Machine-learning estimates, not calculations

ML-predicted HSE06 predicts that Re in place of one Be atom paired with a H interstitial in wurtzite BeO (P63mc) has a binding energy (positive if they attract) (Re_Be(+1) + H_i(0) → Re_Be–H_i(+1)) of 2.57 eV.
ML-estimated HSE06 gives B on the Zr sublattice as a nearest neighbour of Cd at a site normally held by Zr in HfZrO4 (Pc) (an ordered alloy) a binding energy for all-neutral constituents of 1.23 eV.